Within ML-r2SCAN+rVV10, monolayer PdSe<sub>2</sub> in contact with Sc(10-10) is found to have a work per unit area to rigidly separate the interface of 6.50 J m-2. Within ML-r2SCAN+rVV10, monolayer HfS<sub>2</sub> in contact with RhTe<sub>2</sub> is found to have a work per unit area to rigidly separate the interface of 0.26 J m-2. Within ML-r2SCAN+rVV10, monolayer PtSe<sub>2</sub> in contact with AuIn<sub>2</sub>(111) is found to have a work per unit area to rigidly separate the interface of 0.58 J m-2. monolayer h-BN in contact with ZrC(100) was studied in ML-r2SCAN+rVV10, where its work per unit area to rigidly separate the interface equals 0.36 J m-2. Within ML-r2SCAN+rVV10, monolayer HfSe<sub>2</sub> in contact with VTe<sub>2</sub> is found to have a work per unit area to rigidly separate the interface of 0.27 J m-2. Within ML-r2SCAN+rVV10, monolayer SnS2 on TaC(100) is found to have a work per unit area to rigidly separate the interface of 1.32 J m-2. Within ML-r2SCAN+rVV10, monolayer ZrS<sub>3</sub> in contact with Ag(100) is found to have a work per unit area to rigidly separate the interface of 0.77 J m-2. Within ML-r2SCAN+rVV10, monolayer SnS on VS2 is found to have a work per unit area to rigidly separate the interface of 0.40 J m-2. Within ML-r2SCAN+rVV10, monolayer MoS<sub>2</sub> in contact with Ni(100) is found to have a work per unit area to rigidly separate the interface of 1.78 J m-2. monolayer antimonene on Mg(10-10) was studied in ML-r2SCAN+rVV10, where its work per unit area to rigidly separate the interface equals 0.63 J m-2. Within ML-r2SCAN+rVV10, monolayer GaS in contact with Ru(0001) is found to have a work per unit area to rigidly separate the interface of 1.23 J m-2. monolayer phosphorene in contact with TaN(110) was studied in ML-r2SCAN+rVV10, where its work per unit area to rigidly separate the interface equals 3.22 J m-2.